1. In0.1875Ga0.8125As0.5625P0.4375/GaP0.6875Sb0.3125 on GaAs(110): ML-HSE06 with spin–orbit coupling (remark: this method failed a lab check) valence band lineup (In₀.₁₈₇₅Ga₀.₈₁₂₅As₀.₅₆₂₅P₀.₄₃₇₅ measured from GaP₀.₆₈₇₅Sb₀.₃₁₂₅) -0.31 eV
2. Ga₂Sn₂O₅ in Pbcn: ML-GW (G0W0@HSE06) estimated energy gap 3.59 eV
3. Na₂Mo₃S₄ in P1̄, (120) surface plane, from the bulk band edges: ML-HSE valence band maximum below the vacuum level 4.59 eV
4. Ba₃Pd₂TiO₉ in P3̄m1: ML-r²SCAN shear modulus G 95 GPa
5. Cr₃Ga/ZnTe(110) Schottky junction: ML-r²SCAN interface energy per unit area 1.78 J m⁻²
6. AuPb3 on AlGaN2(000-1): ML-r²SCAN interface energy per unit area 1.85 J m⁻²
7. P-6m2 WC(10-10) on Cmcm Sr3Sn2O7(100): ML-r²SCAN+rVV10 (remark: this method failed a lab check) work of separation per unit area 0.77 J m⁻²
8. β-Al₀.₇₅In₀.₅Ga₀.₇₅O₃/β-In₀.₂₅Ga₁.₇₅O₃ heterojunction, coherently strained to (010)-oriented β-Ga₂O₃: an ML model of a dielectric-dependent hybrid with spin–orbit coupling (remark: this method failed a lab check) valence band lineup (β-Al₀.₇₅In₀.₅Ga₀.₇₅O₃ measured from β-In₀.₂₅Ga₁.₇₅O₃) 0.08 eV
9. Ca₄Sb₂O(001) [I4/mmm]/LaBr₃(101̄0) [P6₃/m] interface: ML-r²SCAN+rVV10 with HSE06 band edges valence band lineup (Ca₄Sb₂O measured from LaBr₃) 3.57 eV
10. ScSb₃(PO₄)₄ in Pm: ML-r²SCAN electron effective mass 1.89 m_e
11. a-Ho₀.₉Hf₀.₁O₁.₁₃N₀.₂₈ on top of GaN: ML-r²SCAN with hybrid band edges (remark: a learned potential made the glass; this method failed a lab check; 4f levels left out) conduction band offset (Ho₀.₉Hf₀.₁O₁.₁₃N₀.₂₈ minus GaN) 1.14 eV
12. MgZr₂O₅ in Cc: ML-r²SCAN ε_inf 4.09
13. Al₂CrTe₄ in P3̄m1: ML-r²SCAN shear modulus G 11.5 GPa
14. CaGe2As2 in P42mc: ML-r²SCAN and r²SCAN+rVV10 ε(0) 19.7
15. Mn₂Nb₉FeC₂N in Amm2: ML-r²SCAN shear modulus G 108 GPa
16. Sc4GeBiSe2 in P2/m: ML-r²SCAN shear modulus G 48.7 GPa
17. C₅H₆IN₃O₂ in P2₁2₁2₁: ML-r²SCAN mean κ_lat at room temperature with no phonon–isotope scattering (r2SCAN phonon BTE) 1.03 W/mK
18. fcc Rh, dilute Zr impurity: ML-r²SCAN ΔH_sol (elemental solute reference) -2.34 eV
19. amorphous SiO₂/HfO₂ with a mixed-oxide dipole layer (50% Ga, 50% Ho): ML-r²SCAN (remark: a learned potential made the glass; this method failed a lab check; the HfO2 is largely crystalline) threshold voltage shift -0.146 V
20. SnGeS₂F₄ in P2₁, antisite F on the S sublattice, optimal growth conditions for forming the defect: ML-r²SCAN+rVV10 with HSE06 band edges (remark: further charges may be stable) defect formation enthalpy with the Fermi energy at midgap 0.75 eV
21. Y(O2)(OH)·3H2O in P21/m: ML-r²SCAN+rVV10 electron effective mass 0.56 m_e
22. YBiAl3 in Pnma: ML-r²SCAN intraband plasma frequency 3.79 eV
23. monolayer ZrSe2 on Fe(110): ML-r²SCAN+rVV10 with HSE06 band edges (remark: this method failed a lab check) Φ_Bn 0.31 eV
24. Zn in I4₁/amd, dilute Co impurity: ML-r²SCAN ΔH_sol (elemental solute reference) 0.42 eV